# Surrogate-model predictions for known or invented materials

Task: estimate the ML-DFT (r2SCAN) result for NdZr$_7$Co$_9$Ge$_7$ (R3m).
Answer: ω$_p$,max 1.47 eV

Q: What does ML-DFT (r2SCAN) give for ordered CaY$_4$Al$_{3.5}$In$_{1.5}$Cu (Pmmn)?
A: The ω$_p$,max is 2.40 eV.

Q: What does ML-DFT (r2SCAN) give for Ni6Ge2B (P-62m)?
A: The ω$_p$,max is 4.96 eV.

Task: estimate the ML-DFT (r2SCAN) result for Ba7Fe21Ni2S2 (Cmmm).
Answer: ω$_p$,max 2.04 eV

Q: What does ML-DFT (r2SCAN) give for Nb$_{14}$VMo (P4/mmm)?
A: The ω$_p$,max is 6.52 eV.

Q: What does ML-DFT (r2SCAN) give for Au$_6$CN$_2$ (P$\bar{3}$1m)?
A: The ω$_p$,max is 4.73 eV.

Q: What does ML-DFT (r2SCAN) give for Ta$_6$FeGa$_2$ (P1)?
A: The ω$_p$,max is 3.67 eV.

Task: estimate the ML-r²SCAN+rVV10 result for AgSnBi (R-3m).
Answer: ω$_p$,max 6.63 eV

Task: estimate the ML-DFT (r2SCAN) result for La2Rh2In3 (C2/m).
Answer: ω$_p$,max 3.92 eV

Task: estimate the ML-DFT (r2SCAN) result for Ce4In8CoIr3 (P4/nbm).
Answer: ω$_p$,max 2.36 eV

Task: estimate the ML-DFT (r2SCAN) result for Mo$_4$Al$_3$ (I4/mmm).
Answer: ω$_p$,max 4.57 eV

Task: estimate the ML-DFT (r2SCAN) result for Zr$_3$Co$_2$PdIn$_3$ (P$\bar{6}$2m).
Answer: ω$_p$,max 3.35 eV

Task: estimate the ML-DFT (r2SCAN) result for MnZr$_8$ (I4/mmm).
Answer: ω$_p$,max 3.85 eV

Task: estimate the ML-r²SCAN+rVV10 result for BaNbAuBi2 (C2/m).
Answer: ω$_p$,max 2.94 eV

Q: What does ML-DFT (r2SCAN) give for Sc$_6$C$_3$Se$_2$ (C2/m)?
A: The ω$_p$,max is 2.48 eV.

Task: estimate the ML-DFT (r2SCAN) result for Cu$_3$NiTe (P2$_1$/m).
Answer: ω$_p$,max 4.66 eV

Task: estimate the ML-DFT (r2SCAN) result for CuAuSn (I4/mmm).
Answer: ω$_p$,max 7.67 eV

Task: estimate the ML-DFT (r2SCAN) result for Sr2Cu7Y12 (P-6).
Answer: ω$_p$,max 2.10 eV

Task: estimate the ML-DFT (r2SCAN) result for Sc$_4$RuPd$_2$N (R$\bar{3}$m).
Answer: ω$_p$,max 4.52 eV

Task: estimate the ML-DFT (r2SCAN) result for YSeRh$_4$In$_2$ (P$\bar{6}$m2).
Answer: ω$_p$,max 3.60 eV

Task: estimate the ML-DFT (r2SCAN) result for SrPt$_2$TiGa (I$\bar{4}$m2).
Answer: ω$_p$,max 3.28 eV

Task: estimate the ML-DFT (r2SCAN) result for Sr5Ca4Mg (P4/mmm).
Answer: ω$_p$,max 3.17 eV

Task: estimate the ML-DFT (r2SCAN) result for ZrRh2 (Pnma).
Answer: ω$_p$,max 2.94 eV

Task: estimate the ML-DFT (r2SCAN) result for Nb$_5$Ga$_2$Si$_2$ (Cmce).
Answer: ω$_p$,max 2.96 eV